Estimates from a network trained on simulations for real and hypothetical materials:

When a Mg_Al center in Al₂O₃ (R3̄c) is calculated with an ML model of the study of a defect (r2SCAN, against HSE06's band edges, with one trapped carrier's self-interaction removed) (remark: further charges may be stable), the defect formation enthalpy at mid-gap EF under the growth conditions most favourable to the defect is -0.52 eV.
When a-Sn₀.₄₇Zn₀.₃Hf₀.₂₃O₁.₇ is calculated with ML-r²SCAN (remark: a learned potential made the glass), the low-frequency dielectric constant is 15.7.
When BaCaScFeO5 (Pm) is calculated with ML-r2SCAN+U, the hole effective mass is 1.90 m_e.
When BP(001) contacted by FeB₄ is calculated with ML-r2SCAN with HSE06 band edges (remark: this method failed a lab check), the n-SBH is 1.12 eV.
We ran ML-r²SCAN on Sr₂TeVO₆ (P2₁/c) (at 300 K) and found that its lattice thermal conductivity without isotope scattering is 2.99 W m-1 K-1.
When CdS0.9375Se0.0625/In0.125Al0.125Ga0.75As on InP(001) is calculated with ML-HSE06+SOC (remark: this method failed a lab check), the valence band offset (first layer relative to the second layer) is -1.37 eV.
We ran ML-r²SCAN on a (110) slab of ScAg (Pm3̄m) and found that its γ_surf is 1.24 J m⁻².
When MoSi₂N₄ monolayer on a NbN(100) electrode is calculated with ML-r2SCAN+rVV10 with HSE06 band edges (remark: this method failed a lab check), the n-SBH is -0.15 eV.
We ran ML-r2SCAN+rVV10 on C10H9ClMn4OS (P-1) and found that its hole effective mass is 21.9 m_e.
We ran ML-r2SCAN+U on a neutral V_O center in LaY₂GaO₆ (P1) (O-rich) and found that its E_f is 5.37 eV.
We ran ML-r²SCAN on CaZrGa₃Au (P4/mmm) and found that its estimated band gap is 0.00 eV.
We ran ML-r2SCAN+rVV10 with HSE06 band edges on PrMg₂(100)/Ca₂V₂O₇(001) (remark: this method failed a lab check; 4f levels left out) and found that its n-SBH is 0.47 eV.
When a K_Mg center in KMgBr₃ (P6₃/mmc) (in the growth that favours it most) is calculated with ML-r2SCAN+rVV10 with HSE06 band edges (remark: further charges may be stable), the defect formation enthalpy with the Fermi energy at midgap is 1.17 eV.
We ran ML-r2SCAN+U and HSE06 on Ca₆Mg₂MnCo₃Cu₄O₁₆ (C2) and found that its high-frequency dielectric constant is 4.69.
When a (010) slab of Ag₂ZnZrTe₃S (P1) is calculated with ML-r²SCAN, the γ_surf is 0.26 J m⁻².
We ran ML-HSE on C₇H₁₄O₂Cl₂ (P1) and found that its estimated band gap is 6.56 eV.
We ran ML-r2SCAN+U+rVV10 and HSE06 on NiSb₂S₂O₄F₁₂ (P1̄) and found that its static dielectric constant ε0 is 4.26.
We ran ML-LDA on a (101̄0) slab of TiMoN₂ (P6₃/mmc) and found that its vacuum work function is 4.22 eV.
When Si(001) contacted by CuS, with In segregation is calculated with ML-r2SCAN with HSE06 band edges (remark: this method failed a lab check), the n-SBH is 0.40 eV.
We ran ML-r²SCAN on a (112) slab of Ca₂CrIn₈ (P4/mmm) and found that its vacuum work function is 3.75 eV.
We ran ML-r²SCAN on the (001) surface of YbBi25MnThSe18S3 (P1) and found that its ΔE_ads(OOH) at the r²SCAN level is 3.76 eV.
When ZnWO₃ (R3̄) is calculated with ML-r2SCAN+U, the K0 is 173 GPa.
When Al interstitial migration in Ca₆Al₁₆N (Im3̄m) (path: the easiest) is calculated with ML-r2SCAN on a learned potential's paths, the diffusion energy barrier is 0.50 eV.
We ran ML-r2SCAN+rVV10 on Hg₃S₂Cl₂(100) on MgF₂(101) (remark: this method failed a lab check) and found that its work of separation W_sep is 0.39 J m⁻².